A fitted model's guesses (not simulated directly):

Formula	Symmetry	System	Theory	Remark	Result
ZrMnCl$_6$	P-31c	-	ML-r2SCAN+U+rVV10 shifted to the HSE06 gap	-	direct absorption edge (α = 1 μm⁻¹) 4.2 eV
GaRuSr$_2$	R3m	-	ML-r2SCAN+rVV10	-	interband part of Im ε(ω) at a photon energy of 0.5 eV 42
PtCa$_3$	Pnma	-	ML-DFT-r2SCAN	-	root mean square (RMS) electron velocity on the Fermi surface 3.6 ×10⁵ m/s
Ag$_3$Sr$_2$Si$_5$	P2	-	ML-DFT-r2SCAN	-	visible transmittance T$_{vis}$ at a film thickness of 10 nm 25 %
ThLi$_3$KO$_4$	P2$_1$/m	-	ML-r2SCAN shifted to the HSE06 gap	-	Δn at 589 nm 0.05
ZnCu$_2$SiTe$_3$S	Cm	Al$_{Zn}$	ML-DFT-HSE06	further charges may be stable	(+1/0) donor level below the conduction band 0.0 eV
InNi$_6$Rh$_5$	Cmmm	-	ML-DFT-r2SCAN	-	ρλ product along the best axis 9 ×10⁻¹⁶ Ω m²
Sr$_2$MgRb$_3$Cl$_9$	P-3m1	-	ML-r2SCAN+rVV10	-	energy offset of the second conduction band from the first 1.0 eV
ScLu$_{15}$O$_{24}$	C2	-	ML-r2SCAN + spin-orbit coupling	-	spin-splitting coefficient α$_{VB}$ 0.104 eV Å
YVO4	C2/c	-	ML-DFT-r2SCAN	-	stiffness coefficient c$_{12}$ 82 GPa
Mo$_3$CaS$_4$	P-1	neutral V$_{S}$	ML-r2SCAN+rVV10	-	ΔM$_{tot}$ per vacancy 0.00 μ_B
BaGeN$_2$	Cmce	-	ML-DFT-r2SCAN	-	K/G 2.8
Ti$_4$Sr$_3$BaO$_{12}$	R3m	-	ML-r2SCAN+rVV10	-	formation energy E$_f$ calculated with spin–orbit coupling (SOC) -3.5 eV per atom
ScPoBr	Pmmn	-	ML-r2SCAN+rVV10 shifted to the HSE06 gap	-	refractive index at 589 nm 3.5
CaGe$_3$Te$_4$	R3m	-	ML-HSEsol	-	net magnetization 0.00 Bohr magnetons per atom
Ru$_2$Ir$_{10}$Cd$_8$Mg$_2$La$_{13}$	P-1	-	ML-DFT-r2SCAN	-	interband part of Im ε(ω) at a photon energy of 1.5 eV 24